ML-r2SCAN gives Si<sub>3</sub>Te<sub>5</sub>Se (space group P2<sub>1</sub>/c, no. 14) (temperature: 300) a r2SCAN-BTE orientationally averaged lattice thermal conductivity at 300 K in the isotopically pure limit of 0.73 W/(m·K).
ML-r2SCAN gives AgAl<sub>5</sub>Se<sub>8</sub> (space group P-42m, no. 111) (absolute temperature 300 K) a lattice thermal conductivity without isotope scattering of 2.76 W/(m·K).
ML-r2SCAN gives Mg<sub>31</sub>ZnO<sub>32</sub> (space group Pm-3m, no. 221) a r2SCAN-BTE orientationally averaged lattice thermal conductivity at 300 K in the isotopically pure limit of 35 W/(m·K).
ML-r2SCAN gives Ba9Ti3Al4N14 (space group R3) a r2SCAN-BTE orientationally averaged lattice thermal conductivity at 300 K in the isotopically pure limit of 2.06 W/(m·K).
ML-r2SCAN predicts that ordered Cd<sub>0.15</sub>Zn<sub>0.85</sub>S (space group Pmm2, no. 25) (temperature: 300) has a r2SCAN-BTE orientationally averaged lattice thermal conductivity at 300 K in the isotopically pure limit of 12.3 W/(m·K).
ML-r²SCAN+U predicts that CaMo2O2(V2O7)2 (space group P21/c) (at 300 K) has a lattice thermal conductivity without isotope scattering of 2.26 W/(m·K).
ML-r2SCAN predicts that BiAlO<sub>3</sub> (space group R3c, no. 161) has a r2SCAN-BTE orientationally averaged lattice thermal conductivity at 300 K in the isotopically pure limit of 5.1 W/(m·K).
ML-r2SCAN predicts that La<sub>4</sub>Ti<sub>3</sub>O<sub>12</sub> (space group R-3, no. 148) (absolute temperature 300 K) has a lattice thermal conductivity without isotope scattering of 2.76 W/(m·K).